{"formula": "tetragonal CaInMo2O8", "sg": "#82", "xc": "ML-r2SCAN+U shifted to the HSE06 gap", "direct absorption at 589 nm [per μm]": 4.3}
{"formula": "orthorhombic Cs6BaNa7Ga3As8", "sg": "#72", "xc": "ML-r2SCAN+rVV10 shifted to the HSE06 gap", "direct absorption at 589 nm [per μm]": 5.8}
{"formula": "trigonal KAg3S2", "sg": "#164", "xc": "ML-r2SCAN+rVV10 shifted to the HSE06 gap", "direct absorption at 589 nm [per μm]": 0.0}
{"formula": "triclinic MnO(SeO4)", "sg": "#2", "xc": "ML-r2SCAN+U shifted to the HSE06 gap", "direct absorption at 589 nm [per μm]": 6.5}
{"formula": "trigonal CsLiIn2I8", "sg": "#147", "xc": "ML-r2SCAN+rVV10 shifted to the HSE06 gap", "direct absorption at 589 nm [per μm]": 0.0}
{"formula": "triclinic NiTeO2", "sg": "#1", "xc": "ML-r2SCAN+U shifted to the HSE06 gap", "direct absorption at 589 nm [per μm]": 0.0}
{"formula": "triclinic SrAg2Te2Se6", "sg": "#2", "xc": "ML-r2SCAN+rVV10 shifted to the HSE06 gap", "direct absorption at 589 nm [per μm]": 36.5}
{"formula": "hexagonal K2(NH3)2C2", "sg": "#176", "xc": "ML-r2SCAN shifted to the HSE06 gap", "direct absorption at 589 nm [per μm]": 0.0}
{"formula": "N10H6O2S2", "sg": "P21/c", "xc": "ML-r2SCAN+rVV10 shifted to the HSE06 gap", "direct absorption at 589 nm [per μm]": 0.0}
{"formula": "monoclinic C4H7N3O", "sg": "#14", "xc": "ML-r2SCAN+rVV10 shifted to the HSE06 gap", "direct absorption at 589 nm [per μm]": 0.0}
{"formula": "triclinic LiIn2VBr6", "sg": "#2", "xc": "ML-r2SCAN+U+rVV10 shifted to the HSE06 gap", "direct absorption at 589 nm [per μm]": 1.9}
{"formula": "tetragonal ordered Ca0.5Sr0.5F2", "sg": "#119", "xc": "ML-r2SCAN shifted to the HSE06 gap", "direct absorption at 589 nm [per μm]": 0.0}